Estimated by a model fitted to DFT

InGaP$_{2}$(112) [zincblende (110)] on top of cubic PbTiO$_{3}$(110)
functional: ML-predicted r²SCAN+rVV10
interfacial work of separation: 1.37 J/m²

Pnma Ni2Ge(001) on I-42m Cu2CdSnTe4(001)
functional: ML-predicted r²SCAN+rVV10
remark: this method failed a lab check: work of separation
interfacial work of separation: 1.72 J/m²

SrZnO$_{2}$(100) on top of Li$_{2}$O(111)
functional: ML-predicted r²SCAN+rVV10
interfacial work of separation: 0.86 J/m²

Ti$_{3}$AlN(111) on top of Na$_{2}$Te(110)
functional: ML-predicted r²SCAN+rVV10
remark: this method failed a lab check: work of separation
interfacial work of separation: 1.02 J/m²

NbTe$_{4}$(100) on top of Ag$_{2}$BaSnS$_{4}$(001)
functional: ML-predicted r²SCAN+rVV10
remark: this method failed a lab check: work of separation
interfacial work of separation: 0.44 J/m²

Mo(110) on top of LaZn(110)
functional: ML-predicted r²SCAN+rVV10
interfacial work of separation: 3.05 J/m²

AgScSe$_{2}$(10$\bar{1}$0) on top of CuPN$_{2}$(100)
functional: ML-predicted r²SCAN+rVV10
interfacial work of separation: 1.22 J/m²

Li(110) on PtSi(111)
functional: ML-predicted r²SCAN+rVV10
remark: this method has passed no lab check, and failed one on pairs that react
interfacial work of separation: 2.48 J/m²

Mo(110) on top of Ca$_{2}$ZnN$_{2}$(110)
functional: ML-predicted r²SCAN+rVV10
remark: this method failed a lab check: work of separation
interfacial work of separation: 2.81 J/m²

CuAu(110) on top of HfSiO$_{4}$(101)
functional: ML-predicted r²SCAN+rVV10
remark: this method failed a lab check: work of separation
interfacial work of separation: 1.21 J/m²

MoP(10$\bar{1}$0) on top of SiO$_{2}$(100) [I$\bar{4}$2d]
functional: ML-predicted r²SCAN+rVV10
remark: this method failed a lab check: work of separation
interfacial work of separation: 1.39 J/m²

Pa(110) on top of LaCu$_{2}$(10$\bar{1}$1)
functional: ML-predicted r²SCAN+rVV10
interfacial work of separation: 2.67 J/m²